However they are worded, all statements below give machine-learned estimates of the named method's results, not calculations or measurements. Some random noise has been added.

ML-r²SCAN predicts the solute segregation energy (energy with the dopant at its preferred interface site less that with it in the semiconductor) for one S atom in place of a host Si atom at the boundary between Si(100) and a film of Ba (remark: an idealized interface) to be -2.2 eV.
Result for the Cu_i defect at the interface that SiGe(110) forms with Ba (bcc) (remark: an idealized interface), ML-r²SCAN level, segregation energy (energy change on moving the dopant from inside the semiconductor to its most stable interface site): -1.7 eV.
Within the ML-r²SCAN approximation, the best-site segregation energy for substitutional Bi at the interface that SiGe(100) forms with CaSi (remark: an idealized interface) takes the value -2.14 eV.
We consider the Zn-on-Si substitution at the Mg/Si(110) interface (remark: an idealized interface), for which the ML-r²SCAN interfacial dopant segregation energy is -1.5 eV.
Next is the Ni interstitial at the interface of Si(110) with an overlayer of Ti (remark: an idealized interface), where ML-r²SCAN puts the minimum segregation energy (interface minus semiconductor interior, at the most favourable site) at -2.2 eV.
